Estimated by a model fitted to DFT

Q: What does ML-predicted r²SCAN+rVV10 give for cubic NaF (100) covered by bcc Li (110) (remark: this method failed a lab check: work of separation)?
A: The interface separation energy is 0.5 J/m2.

Task: estimate the ML-predicted r²SCAN+rVV10 result for tetragonal CuMnAs (001) covered by AlB2-type ThNi2 (10-11).
Answer: interface separation energy 3.2 J/m2

Q: What does ML-predicted r²SCAN+rVV10 give for tetragonal Zr2Si (101) covered by hexagonal Ru (10-10)?
A: The interface separation energy is 5.2 J/m2.

Task: estimate the ML-predicted r²SCAN+rVV10 result for monoclinic Gd3BiO3 (100) covered by bcc Nb (110) (remark: this method failed a lab check: work of separation).
Answer: interface separation energy 2.7 J/m2

Q: What does ML-predicted r²SCAN+rVV10 give for Pm-3m HoTl(100) on Fm-3m Pd(111)?
A: The interface separation energy is 4.4 J/m2.

Task: estimate the ML-predicted r²SCAN+rVV10 result for tetragonal InGaAs2 (001) [zincblende (100)] covered by cubic SrZrO3 (100).
Answer: interface separation energy 1.4 J/m2

Task: estimate the ML-predicted r²SCAN+rVV10 result for rhombohedral BaSnF6 (01-12) covered by hexagonal NbN (10-10) (remark: this method failed a lab check: work of separation).
Answer: interface separation energy 0.6 J/m2

Q: What does ML-predicted r²SCAN+rVV10 give for Pnma BaCu2S2(001) on R-3m RbLuSe2(10-14)?
A: The interface separation energy is 1.3 J/m2.

Task: estimate the ML-predicted r²SCAN+rVV10 result for trigonal SrMg2N2 (0001) covered by hexagonal Ti2GaC (0001) (remark: this method failed a lab check: work of separation).
Answer: interface separation energy 1.4 J/m2

Q: What does ML-predicted r²SCAN+rVV10 give for rhombohedral RbNdSe2 (10-11) covered by tetragonal NbP (001) (remark: this method failed a lab check: work of separation)?
A: The interface separation energy is 1.3 J/m2.

Q: What does ML-predicted r²SCAN+rVV10 give for orthorhombic RuB2 (110) covered by cubic SrMg (100)?
A: The interface separation energy is 2.5 J/m2.

Task: estimate the ML-predicted r²SCAN+rVV10 result for hexagonal Tb (10-11) covered by trigonal Ti3O (10-10).
Answer: interface separation energy 3 J/m2

Task: estimate the ML-predicted r²SCAN+rVV10 result for Fm-3m Pd(100) on Fd-3m HfMo2(100).
Answer: interface separation energy 5.3 J/m2

Task: estimate the ML-predicted r²SCAN+rVV10 result for rhombohedral NaTmS2 (10-14) covered by cubic LaRu2 (100) (remark: this method failed a lab check: work of separation).
Answer: interface separation energy 1.7 J/m2

Task: estimate the ML-predicted r²SCAN+rVV10 result for trigonal IrGe4 (10-11) covered by trigonal PtSe2 (0001).
Answer: interface separation energy 0.6 J/m2

Task: estimate the ML-predicted r²SCAN+rVV10 result for I4/m Nb5Se4(100) on P-3m1 La2O2S(0001) (remark: this method failed a lab check: work of separation).
Answer: interface separation energy 0.5 J/m2